Machine-learning estimates, not calculations

crystal, system, functional, remark, result
4H-SiC, Be on Si's site next to Se on Si's site, ML-predicted HSE06, -, binding energy with the Fermi level at mid-gap 2.04 eV
monoclinic HfO2, Y at a site normally held by Hf immediately neighbouring an extra N atom between lattice sites, ML-predicted HSE06, shallow levels aren't counted, -1/-2 transition level relative to the CBM (downward) 2.83 eV